| Compound | Symmetry | Method | Remark | Result |
|---|---|---|---|---|
| SiPF7 | Pmn21 | ML-r2SCAN+rVV10 | - | effective mass of a hole (m*h) 6 m0 |
| a-Zr0.76Al0.21Mg0.03O1.865 | - | ML-r2SCAN+rVV10 | a learned potential made the glass | modulus of elasticity 142 GPa |
| SrCl2(110) on a KGa3(112) substrate | - | ML-r2SCAN+rVV10 | this method failed a lab check | interface separation energy 0.4 J/m² |
| Co5Ga2Se (041) | Pbam | ML-r2SCAN | - | E_ads of H2O (r2SCAN) -0.5 eV |